Machine-learning estimates, not calculations

compound; symmetry; system; functional; remark; result
wurtzite ZnO; -; vacancy-mediated Ge diffusion on the Zn sublattice, charge state -2; ML-predicted r2SCAN; -; migration barrier 1.31 eV
wurtzite GaN; P63mc; Sc on Ga's site next to Ti on Ga's site; ML-predicted HSE06; shallow levels aren't counted; (+1/0) donor level above the valence band 2.85 eV
α-Al2O3; R-3c; Cd on Al's site next to Li on Al's site; ML-predicted HSE06; shallow levels aren't counted; donor ionization energy (+1/0) 7.46 eV
rock-salt MgO; -; vacancy-mediated Cu diffusion on the Mg sublattice, charge state -3; ML-estimated HSE06; -; migration barrier 1.81 eV
SnO; P4/nmm; Ge migration by the interstitial mechanism, tetragonal, charge +2; ML-estimated HSE06; -; migration barrier 1 eV
ordered Hf0.5Zr0.5O2; Pc, no. 7; Y_Zr–O_i complex, ordered mixed crystal; ML-HSE06; -; Eb for Y_Zr (q = -1) + O_i (q = -2) ⇌ (Y_Zr–O_i) (q = -3) (energy released on pairing) 0.11 eV
zinc-blende ZnSe; -; vacancy-mediated Si diffusion on the Zn sublattice, charge state 0; ML-estimated r2SCAN; -; migration barrier 1.9 eV
β-Ga2O3; C2/m, no. 12; Cd_Ga–O_i complex; estimated HSE06; -; Eb for Cd_Ga (q = -1) + O_i (q = -2) ⇌ (Cd_Ga–O_i) (q = -3) (energy released on pairing) -0.47 eV